formula & space group & functional & estimated band gap E_g [eV] \\
\hline
HgO4Sr3 & C2, #5 & ML-GW (G₀W₀@r²SCAN) & 3.6 \\
Al2CaIn2IrMo2O16 & P-31c, #163 & ML-HSE06 & 1.7 \\
Ag6Cu7MnZn2 & Fmm2, #42 & ML-HSE06 & 0.0 \\
Na3Pu2ScTe6 & C2/m, #12 & ML-HSE06 & 1.7 \\